amorphous La47Sb30Sc23 oxide; ML-DFT-r2SCAN (remark: a learned potential made the glass); energy of formation: -3.05 eV/atom
amorphous SiScTiOx (Si:Sc:Ti = 84:11:5); ML-DFT-r2SCAN (remark: a learned potential made the glass); energy of formation: -3.00 eV/atom